1. Ti5Bi8 [C2/m], (11-1) surface: ML-r²SCAN surface formation energy 0.47 J m-2
2. Co5Ag2Sn20Ir3 [R-3m], (11-23) surface: ML-r²SCAN work function 4.38 eV
3. amorphous Sb41Se45S14: ML-r²SCAN+rVV10 (remark: a learned potential made the glass) mass density (ρ) 4.99 g cm⁻³
4. NaZnCrF6 [P321]: ML-r²SCAN me* 14.7 m0
5. Tm2LaGaO6 [P21/c]: ML-HSE optical dielectric constant 4.07
6. P-4m2 HgCdTe2(100) [zincblende (110)] with a Pnma CaH2(011) overlayer: ML-r²SCAN+rVV10 with HSE06 band edges valence band offset of the film with respect to the substrate -1.54 eV
7. MnCuGa [I-4m2]: ML-r²SCAN modulus of rigidity (G) 47.7 GPa
8. Ga(010) on top of Zr-ended CaZrO3(010) (orthorhombic perovskite type): ML-r²SCAN+rVV10 (remark: this method failed a lab check) reversible work per unit area to separate the interface into two free surfaces 0.97 J m-2
9. Tm2S3 (dithulium trisulfide) [P2_1/m]: ML-HSE (remark: 4f levels left out) estimated energy gap 2.12 eV
10. Y2O3 (yttrium sesquioxide) [Pnma], silicon interstitial (Si_i): ML-HSE (remark: further charges may be stable) trap level Et − Ev (+/0) 3.92 eV
11. interface of Al0.75Ga0.25As0.25Sb0.75 with GaAs0.5Sb0.5 (substrate: InP(001)): ML-HSE06+SOC (remark: this method failed a lab check) conduction band offset of the second layer with respect to the first layer -0.45 eV
12. I41/amd Mo2N(001) on P213 RuSi(100): ML-r²SCAN+rVV10 (remark: this method failed a lab check) work per unit area to separate the interface into two free surfaces 3.78 J m-2
13. Ba6Li3Ni2AgO10 [P-3m1]: ML-r²SCAN+U+rVV10 modulus of rigidity (G) 34.6 GPa
14. LaIn2O4 [Cmcm], (131) surface: ML-r²SCAN surface formation energy 0.63 J m-2
15. CrV(PO4)N [C2]: ML-r²SCAN me* 3.5 m0
16. MgSc2O4 [Pbam], (010) surface: ML-r²SCAN IP 6.27 eV
17. stack with a mixed oxide of bismuth (75%) and germanium (25%) between amorphous SiO2 and amorphous HfO2: ML-r²SCAN (remark: a learned potential made the glass; this method failed a lab check; the HfO2 is largely crystalline) gate threshold voltage shift -0.615 V
18. amorphous Ga85Al15 oxynitride with 20% N: ML-r²SCAN (remark: a learned potential made the glass) estimated Eg (with band tails) 2.61 eV
19. amorphous Si59S18Te17As6: ML-r²SCAN with HSE06's shift (remark: a learned potential made the glass; this method failed a lab check) estimated optical band gap Eg from the Tauc plot 1.30 eV
20. Ni(001) on top of Sr2TiO4(001) (K2NiF4 type): ML-r²SCAN+rVV10 with HSE06 band edges Schottky barrier height for electrons 0.56 eV
21. Au [P6/mmm], dilute Si solute: ML-r²SCAN solution enthalpy referenced to the pure solute element 0.90 eV
22. Cd2Ge2As3P [C2], carbon-on-arsenic substitution (C_As), under the most favorable growth conditions for the defect: ML-r²SCAN+rVV10 with HSE06 band edges (remark: further charges may be stable) E_form (EF at midgap) 2.48 eV
23. RbSc2Hf5N8 [R-3m]: ML-r²SCAN bulk modulus B0 194 GPa
24. amorphous Ti52Al31Ta17 oxide: ML-r²SCAN+rVV10 (remark: a learned potential made the glass) Young's modulus (Y) 126 GPa